| Formula | Space group | Method | Remark | Result |
|---|---|---|---|---|
| U3VSb5 | P63/mcm | ML-r2SCAN | - | longitudinal wave speed cL 3.60 km/s |
| ZnAl2GeN4 | C2/c | ML-r2SCAN | - | width of the widest forbidden frequency range between phonon bands 25 cm⁻¹ |
| Ba3NdMg4 | P4/mmm | ML-r2SCAN | - | quasi-static Q_LSPR (−ε1/ε2) at 633 nm 0.19 |
| Y2ThNb2SiN4O6 | P-1 | ML-r2SCAN | - | n-type DOS effective mass 2.8 m_0 |
| Sn0.68Mg0.22In0.07W0.03O1.775 glass | - | ML-r2SCAN with HSE06's shift | a learned potential made the glass; this method failed a lab check | refractive index at 633 nm 2.011 |
| Nd2Sn3BPt5 | P31m | ML-r2SCAN | - | reflectivity at 450 nm 44.7 % |
| GeS2 | Fd-3m | ML-GW (G0W0 from r2SCAN) | - | estimated smallest same-k valence-to-conduction gap with SOC 1.88 eV |
| Sc2VCo5B2 | P4/mbm | ML-r2SCAN | - | reflectivity at 450 nm 53.9 % |